Please note that all values here are machine-learned estimates of the indicated method's results, not actual calculations or measurements. Some random noise has been added.

In estimated r2SCAN, the segregation energy (final minus initial energy as the dopant leaves the semiconductor interior for the best interface site) associated with the Sb_Si substitutional defect at the interface of Si(001) with an overlayer of amorphous HfTiO4 (remark: an idealized interface; a learned potential made the glass) is -0.31 eV.
Density functional theory with estimated r2SCAN puts the energy of segregation (dopant at the optimal interface site minus dopant in the semiconductor) for a substitutional Te atom at the plane of contact between Na and Si(110) (remark: an idealized interface) at -2.9 eV.
Here the dopant segregation energy (best interface site relative to the semiconductor interior, negative if the interface is preferred) for the Zr_i defect located at the Si(111)/TaN boundary (remark: an idealized interface) is given by estimated r2SCAN as about -2.6 eV.
The estimated r2SCAN value of the segregation energy for the Ga_Ge substitutional defect at the interface of Tl (hcp) on Ge(001) (remark: an idealized interface) is -0.3 eV.
The table lists the estimated r2SCAN segregation energy (dopant energy at the best interface site minus that inside the semiconductor) for one Ta atom in an interstitial position sitting between the NbB (relaxed from COD 1511254) film and the Si(001) surface (remark: an idealized interface) as -3.5 eV.
Method: estimated r2SCAN; property: dopant segregation energy (best interface site relative to the semiconductor interior, negative if the interface is preferred); structure: substitutional Be at the plane of contact between Yb and Si(111) (remark: an idealized interface); value: -1.7 eV.
In the case of the W/SiGe(110) heterointerface hosting Ga substituting for Si (remark: an idealized interface), the bulk-to-interface transfer energy (dopant energy at the best interface site minus that in the semiconductor) from estimated r2SCAN is about -0.42 eV.
Property: minimum segregation energy (interface minus semiconductor interior, at the most favourable site); system: C at an interstitial site in the interfacial region of RhSi (FeSi type)/Si(110) (remark: an idealized interface); estimated r2SCAN value: about -2.3 eV.
With exchange and correlation described by estimated r2SCAN, the segregation energy per dopant atom for S occupying one Ge site at the Ge(001) face beneath a layer of AuZn (relaxed from COD 1510322) (remark: an idealized interface) is about -2.5 eV.
For Sn occupying one Ge site at the interface between Zr3Si2 and Ge(110) (remark: an idealized interface), the estimated r2SCAN interfacial segregation energy (energy at the preferred interface site, taking the semiconductor interior as zero) is -0.2 eV.
Question: For interstitial Ti where CoSi2 (fluorite type) meets Ge(110) (remark: an idealized interface), what is the dopant segregation energy in estimated r2SCAN? Answer: about -3.61 eV.
Estimated r2SCAN | an interface between Ga (α-gallium) and SiGe(110) containing Ta at an interstitial site (remark: an idealized interface) | segregation energy | -2.9 eV
